Estimated by a model fitted to DFT

estimated r2SCAN+rVV10 gives anti-ThCr2Si2-type Gd2BiO2(101) grown on α-GaGeTe(0001) (remark: this method failed a lab check: work of separation) a work of separation of 0.65 J/m².
estimated r2SCAN+rVV10 predicts that F-43m InP(111)B on R-3m Ca2PI(0001) has a work of separation of 0.26 J/m².
estimated r2SCAN+rVV10 gives tetragonal Sr4P2O(001) grown on cubic SiC2N4(100) a work of separation of 0.81 J/m².
estimated r2SCAN+rVV10 predicts that α-Ta(110) grown on trigonal Ni2In3(0001) has a work of separation of 3.12 J/m².
estimated r2SCAN+rVV10 gives trigonal Ag2F(10-10) grown on cubic YPt3(100) a work of separation of 2.78 J/m².
estimated r2SCAN+rVV10 predicts that cubic LaPd3(110) grown on tetragonal CuInSe2(101) (remark: this method failed a lab check: work of separation) has a work of separation of 1.94 J/m².
estimated r2SCAN+rVV10 gives orthorhombic FeSe2(010) grown on orthorhombic AlInN2(010) [wurtzite (10-10)] a work of separation of 0.84 J/m².
estimated r2SCAN+rVV10 gives tetragonal MgF2(110) grown on tetragonal AgAlSe2(110) a work of separation of 0.37 J/m².
estimated r2SCAN+rVV10 gives hexagonal Nb2GaC(0001) grown on rhombohedral Ti5Al2C3(0001) a work of separation of 5.21 J/m².
estimated r2SCAN+rVV10 predicts that R-3m Ti5Al2C3(0001) on Fm-3m Al(110) has a work of separation of 3.52 J/m².
estimated r2SCAN+rVV10 gives Fm-3m TmN(100) on F-43m BeSe(100) a work of separation of 1.25 J/m².
estimated r2SCAN+rVV10 gives I4/mmm TiAl3(101) on P4/mmm TaRu(101) a work of separation of 4.07 J/m².